Neural-network predictions for possibly hypothetical materials (not first-principles results):

ML-r2SCAN+rVV10 gives a-Ge0.23As0.52Se0.25 (remark: a learned potential made the glass) a Young's modulus of 28 GPa. ML-r2SCAN+rVV10 predicts that amorphous As20Nb15Sb14Bi51 (remark: a learned potential made the glass) has a Young's modulus of 36 GPa. ML-r2SCAN+rVV10 gives a-W0.14Te0.57Se0.29 (remark: a learned potential made the glass) a Young's modulus of 21 GPa. ML-r2SCAN+rVV10 gives a-N–H (64 at.% N and 36 at.% H, 1.997 g/cm3) (remark: a learned potential made the glass) a Young's modulus of 90 GPa. ML-r2SCAN+rVV10 gives a-Ge0.08Te0.21S0.71 (remark: a learned potential made the glass) a Young's modulus of 13 GPa. ML-r2SCAN+rVV10 predicts that a-Co0.26Ge0.4Sb0.09Te0.25 (remark: a learned potential made the glass) has a Young's modulus of 53 GPa. ML-r2SCAN+rVV10 gives amorphous Ga25Sb19Ge11Te45 (remark: a learned potential made the glass) a Young's modulus of 32 GPa. ML-r2SCAN+rVV10 predicts that amorphous Al60Zr18Zn11W11 oxide (remark: a learned potential made the glass) has a Young's modulus of 122 GPa. ML-r2SCAN+rVV10 gives amorphous Hf50Zr28Sc22 oxide (remark: a learned potential made the glass) a Young's modulus of 144 GPa. ML-r²SCAN gives amorphous W34B48Mo18 (remark: a learned potential made the glass; the modulus is about 15% above a fully relaxed glass's) a Young's modulus of 293 GPa. ML-r2SCAN+rVV10 gives a-Ge0.26Si0.3Se0.44 (remark: a learned potential made the glass) a Young's modulus of 37 GPa. ML-r2SCAN+rVV10 gives a-GaAlOxNy (Ga:Al = 95:5, O:N = 77:23) (remark: a learned potential made the glass) a Young's modulus of 128 GPa.